formula & symmetry & functional & static dielectric constant κ \\
\hline
Ca4Te3S & R3m & ML-r²SCAN+rVV10 & 6.34 \\
Na2HfMoO6 & P-31c & ML-r2SCAN meta-GGA & 20.4 \\